Estimates, from a fitted model

Columns: ML-estimated bandgap [eV]; ML-estimated volume per atom [Å³]
Li1.9Ag0.1In2SiS6: 3.46, 21.9
B2O6S: 7.88, 10.43
Hg0.94S0.95Ga0.05P0.06: 1.71, 24.2
Cd2Na7Nb3O28Pr10: 3.76, 14.40
YbV0.8P0.2O4: 3.75, 12.58
As3B3Rh (Cm, monoclinic): 1.10, 13.50
Mn0.84Ti0.16HfF6.5 (Pm-3m): 4.35, 16.53
HgCl1.96F0.04 (Pnma): 4.26, 27.5